Machine-learning estimates for materials that may not exist.

La2ZnFeSb3 (P4mm) | ML-r2SCAN+rVV10 | ε″ (interband, 0.5 eV) 28
NiCo3 (Pmmn, #59) | ML-r2SCAN meta-GGA | ε″ (interband, 0.5 eV) 34
AuY2Si (P21/m, #11) | ML-r2SCAN meta-GGA | ε″ (interband, 0.5 eV) 33
Rh2NbZr (Amm2, #38) | ML-r2SCAN meta-GGA | ε″ (interband, 0.5 eV) 65
Pd2V3Ti3 (Cmmm, #65) | ML-r2SCAN meta-GGA | ε″ (interband, 0.5 eV) 88
Cu3Ga2 (P4/mbm) | ML-r2SCAN meta-GGA | ε″ (interband, 0.5 eV) 54
LaFeAl9 (P63/mmc) | ML-r2SCAN meta-GGA | ε″ (interband, 0.5 eV) 86
Ir3Ca2Ge5 (Ibam, #72) | ML-r2SCAN meta-GGA | ε″ (interband, 0.5 eV) 56
LaPuBa2Te4 (P2/m, #10) | ML-r2SCAN+rVV10 | ε″ (interband, 0.5 eV) 9
Cu4Pd2La3 (C2/m, #12) | ML-r2SCAN meta-GGA | ε″ (interband, 0.5 eV) 62
RuIr3Ti4 (Pmma, #51) | ML-r2SCAN meta-GGA | ε″ (interband, 0.5 eV) 63
Ni6Ho3Si2 (Im-3m, #229) | ML-r2SCAN meta-GGA | ε″ (interband, 0.5 eV) 54
Mo3B2 (R-3c) | ML-r2SCAN meta-GGA | ε″ (interband, 0.5 eV) 107
Pa8Ta2Ti (C2/m, #12) | ML-r2SCAN meta-GGA | ε″ (interband, 0.5 eV) 158
MoHfC (Pmmm, #47) | ML-r2SCAN meta-GGA | ε″ (interband, 0.5 eV) 39
Pd5ZrTe2 (Pbam, #55) | ML-r2SCAN meta-GGA | ε″ (interband, 0.5 eV) 44
Ga2Zn2ScCa2 (R-3m, #166) | ML-r2SCAN meta-GGA | ε″ (interband, 0.5 eV) 33
Y10Hf4Al5 (Pmn21) | ML-r2SCAN meta-GGA | ε″ (interband, 0.5 eV) 62
Zn6GaAu2 (P-3m1, #164) | ML-r2SCAN meta-GGA | ε″ (interband, 0.5 eV) 109
AlCo4Mn2As (I41/amd, #141) | ML-r2SCAN meta-GGA | ε″ (interband, 0.5 eV) 35
Sr4Ga3Co6Cu3Au8 (I-4m2) | ML-r2SCAN meta-GGA | ε″ (interband, 0.5 eV) 72
Sr6Mg9Ga4Ag20 (P-4m2) | ML-r2SCAN meta-GGA | ε″ (interband, 0.5 eV) 126
Pb3Ag6In3Zn8Al8 (Immm, #71) | ML-r2SCAN meta-GGA | ε″ (interband, 0.5 eV) 144
AlGa2Y (P4/mmm, #123) | ML-r2SCAN meta-GGA | ε″ (interband, 0.5 eV) 21